Throughout this document, values are a machine-learned model's estimates of what the named functional would produce, not calculations or measurements. Some random noise has been added.

Note that the estimated r2SCAN solute segregation energy (energy with the dopant at its preferred interface site less that with it in the semiconductor) for interstitial Hf located at the Si(001)/Pb boundary (remark: an idealized interface) is about -1.6 eV.
Using estimated r2SCAN, we find that the interfacial dopant segregation energy for Sb on Si(111) with Zn on a host lattice site at the interface (remark: an idealized interface) is -1.01 eV.
For reference, the estimated r2SCAN segregation energy (best interface site versus semiconductor bulk, negative values favour pile-up) for an interface between Os (hcp) and Si(110) containing H at an interstitial site (remark: an idealized interface) is about -1.0 eV.
With the estimated r2SCAN functional, the bulk-to-interface segregation energy for a single Bi atom replacing Ge at an interface site in the Sc (hcp)/Ge(001) stack (remark: an idealized interface) works out to about -0.72 eV.
With estimated r2SCAN, the interface segregation energy (lowest-energy interface site minus semiconductor bulk site) for one F atom in an interstitial position sitting between the TaB2 film and the Si(110) surface (remark: an idealized interface) is -1.73 eV.
Property: interface segregation energy; system: interstitial Ru sitting between the amorphous ScTaO4 film and the Si(001) surface (remark: an idealized interface; a learned potential made the glass); estimated r2SCAN value: about -0.4 eV.
Q: What is the estimated r2SCAN solute segregation energy (energy with the dopant at its preferred interface site less that with it in the semiconductor) for a single vanadium interstitial at the interface that Ge(001) forms with Zn (remark: an idealized interface)? A: -2.0 eV.
Modelling interstitial W placed at the Er5Si3 (Mn5Si3 type)-on-SiGe(001) interface (remark: an idealized interface) with estimated r2SCAN, one finds that the dopant segregation energy (best interface site relative to the semiconductor interior, negative if the interface is preferred) is about -3.0 eV.
Question: For substitutional Bi at the interface between HfW2 and Si(110) (remark: an idealized interface), what is the interfacial segregation energy (energy at the preferred interface site, taking the semiconductor interior as zero) in estimated r2SCAN? Answer: -1.0 eV.
At the estimated r2SCAN level, the dopant segregation energy (positive if the dopant prefers the semiconductor interior to every interface site) for a single As atom replacing Si at the interface of Si(111) with an overlayer of W5Si3 (remark: an idealized interface) is about -0.8 eV.
Estimated r2SCAN predicts the segregation energy for a single Ga atom replacing Ge located at the Ge(001)/TiAl3 boundary (remark: an idealized interface) to be -0.5 eV.
With estimated r2SCAN, the interfacial segregation energy (energy at the preferred interface site, taking the semiconductor interior as zero) for Bi occupying one Ge site at the amorphous Ti0.8Zr0.2O2/Ge(001) interface (remark: an idealized interface; a learned potential made the glass) is about -0.5 eV.
The estimated r2SCAN prediction for the segregation energy of interstitial Co at the Si(110) face beneath a layer of YPt2 (remark: an idealized interface) is -2.1 eV.
For reference, the estimated r2SCAN interfacial dopant segregation energy for Se substituting for Ge located at the Ge(111)/PtGe2 boundary (remark: an idealized interface) is -2.1 eV.
Evaluating the segregation energy (final minus initial energy as the dopant leaves the semiconductor interior for the best interface site) for the H_i defect at the interface that Si(001) forms with amorphous Ba0.8La0.2O1.1 (remark: an idealized interface; a learned potential made the glass) with estimated r2SCAN gives about -0.59 eV.
According to estimated r2SCAN, the bulk-to-interface segregation energy for one H atom in an interstitial position where MoAl5 meets Si(111) (remark: an idealized interface) equals about -1.10 eV.
The table lists the estimated r2SCAN segregation energy (final minus initial energy as the dopant leaves the semiconductor interior for the best interface site) for Ni at an interstitial site at the boundary between Si(110) and a film of IrGa (remark: an idealized interface) as about -1.6 eV.
The estimated r2SCAN value of the bulk-to-interface segregation energy for the C_Si substitutional defect at the amorphous ScTaO4/Si(001) interface (remark: an idealized interface; a learned potential made the glass) is -1.10 eV.
